Approximate values from a learned model for real and hypothetical materials:

Mo₂GaC(0001) on top of InP(110) | ML-r²SCAN+rVV10 (remark: this method failed a lab check) | work of separation: 3.12 J/m²
PdTa on top of a-Al₂O₃ | ML-r2SCAN (remark: a learned potential made the glass; this method failed a lab check) | effective work function: 4.27 eV
orthorhombic ScCoAl(001) in No. 51 | an ML model of the study of adsorption in HSE06+D4 (starting from r²SCAN's structures) | adsorption energy of O by HSE06+D4: -2.52 eV
orthorhombic Pd₄Te(100) in No. 43 | ML-r2SCAN | surface energy: 0.97 J/m²
triclinic N₁₇H₁₁LaO₁₁ in No. 2 | ML-r²SCAN+rVV10 | shear modulus: 11.0 GPa
monoclinic AlNbO₄ in No. 12, Si atom occupying a Nb lattice site, at the allowed chemical potentials that minimize its formation energy | ML-r²SCAN with HSE06 band edges (remark: further charges may be stable) | formation energy with Fermi level in mid gap: 1.04 eV
α-W(100) on top of RbO(011) | ML-r²SCAN+rVV10 (remark: this method failed a lab check) | work of separation: 0.64 J/m²
rhombohedral MgZnMo₁₂N₂(213̄1) in No. 148 | ML-r2SCAN | surface energy: 2.67 J/m²
monoclinic Rb₂Ti₆O₁₃ in No. 12 | ML-HSE06 | estimated band gap: 4.46 eV
film of LaBO₃(101) on SnO₂(100) | ML-r²SCAN+rVV10 with HSE06 band edges | valence offset (film less substrate): 1.06 eV
orthorhombic ScAgSi₂ in No. 63, neutral Sc-site vacancy, in the scandium-rich limit | ML-r2SCAN | defect formation energy: 2.98 eV
Zr2TiBi3 in P-4m2 | ML-r2SCAN | energy of formation: -0.36 eV per atom